Estimates, from a fitted model

BaB2Te6 | ML-estimated atomic volume | 29.8 Å³

At ambient conditions the ML-estimated average atomic volume of Ti5ReSb2 is 18.54 Å³/atom.

Na2Rb2CoP2O6    ML-estimated volume per atom    14.95 Å³/atom

pretty sure the ML-estimated volume per atom of Sc3P is 20.6 Å³/atom

At 300 K, Te3Os2S4Cl8O2 has an ML-estimated volume per atom of 24.6 Å³/atom.

Under ambient conditions, Na2PtC4N4F2 (P21/c, #14) has an ML-estimated average volume per atom of 16.00 Å³.

-- ML-estimated volume per atom of V3CoO9 is 13.11 Å³

Hint: BaN4H6O5 has an ML-estimated volume per atom V₀ of 10.13 Å³.

In what follows, the ML-estimated volume per atom of Y3Rh6Sb5 is taken as 19.29 Å^3.

Figure 3. Structure of CsNd2CuS4, whose ML-estimated volume per atom is 26.0 Å³.

Regarding InPb2O3F, its ML-estimated atomic volume is 16.6 Å³ per atom.

Slide 4: Ta6IrPd5 at a glance
ML-estimated volume per atom: 15.90 Å³/atom